Surrogate-model predictions.

compound  space group  system  method  remark  result
junction between AlxGa1−xN (x = 0.3125) and InxAl1−xN (x = 0.25), coherently strained to (10−10)-oriented AlN  -  -  ML-HSE06+SOC  this method failed a lab check  electron barrier from the first layer into the second -0.39 eV
Na4SnSe4  Pnma  (101) surface  ML-r2SCAN+rVV10  -  ionization energy 4.57 eV
a-Ti0.9Mg0.1O1.9–MoTe2 monolayer interface  -  -  ML-r2SCAN with hybrid band edges  a learned potential made the glass; this method failed a lab check  electron barrier 0.01 eV
Ca2CoSn2BiPO11  P1  -  ML-r2SCAN+U and HSE06  -  electronic permittivity 3.83
trigonal gallium(III) arsenate  #156  temperature: 300  ML-r²SCAN  -  mean lattice thermal conductivity with one isotope of each element at 300 K by the Boltzmann equation in r2SCAN 6.7 W/(m K)
monoclinic LuSi6Mo4Se4O21  #15  at 300 K  ML-r2SCAN+U  -  isotopically pure lattice thermal conductivity 3.9 W/(m K)
tetragonal Cd3SnP2S2  #115  -  ML-r²SCAN  -  formation energy -0.48 eV per atom
orthorhombic Ti5Zr6Al  #71  -  ML-r²SCAN  -  bulk modulus 98 GPa
Cu2GaBiSe4  I-42m  -  ML-r²SCAN  without LO-TO splitting  highest zone-center phonon 232 cm⁻¹
junction between BaSnO3 and LaxY1−xScO3 (x = 0.5), coherently strained to (001)-oriented BaTiO3  -  -  an ML model of a dielectric-dependent hybrid+SOC  this method failed a lab check  hole barrier from the first layer into the second -0.71 eV
MgSiN2(100) (Pna21)/BiVO4(110) (C2/c) heterojunction, lattice match 4  -  -  ML-r2SCAN+rVV10 with HSE06 band edges  -  valence offset (film less substrate) 0.92 eV
rhombohedral Sr7Mn4ZnCo4O12  #161  at 300 K  ML-r2SCAN+U  -  isotopically pure lattice thermal conductivity 2.22 W/(m K)
hexagonal CaO2Sn  #194  -  ML-r²SCAN  -  shear modulus 29.7 GPa
rhombohedral Ag2Hg  #166  -  ML-r²SCAN  -  predicted band gap 0.00 eV
orthorhombic La2AgC  #63  -  ML-r²SCAN  -  formation energy -0.22 eV per atom
LaNiO3  Pnma  -  ML-r2SCAN+rVV10  -  bulk modulus 179 GPa
a-Si13Te82Se5  -  -  ML-r2SCAN+rVV10  a learned potential made the glass  formation energy 0.05 eV/atom
orthorhombic SnSiO4  #65  fluorine on the oxygen site  ML-HSE06  further charges may be stable  transition level above valence band (+1/0) 3.79 eV
URe2  Cmcm  (001) surface  ML-r²SCAN  -  work function 3.85 eV
trigonal MoSeO  #164  oxygen vacancy, in the growth that favours it most  ML-r2SCAN+rVV10 with HSE06 band edges  further charges may be stable  formation energy with Fermi level in mid gap 1.50 eV
monoclinic Ba2FeSb2O8  #12  -  ML-r²SCAN  -  predicted band gap 0.13 eV
orthorhombic gadolinium zirconate  #38  -  ML-r²SCAN  -  electronic permittivity 4.52
Rb2Sc3CrGa9S21  P21/c  at 300 K  ML-r2SCAN+rVV10  -  isotopically pure lattice thermal conductivity 0.96 W/(m K)
orthorhombic SrLaLuB2O7  #42  -  ML-r²SCAN  -  hole mass 2.20 m_e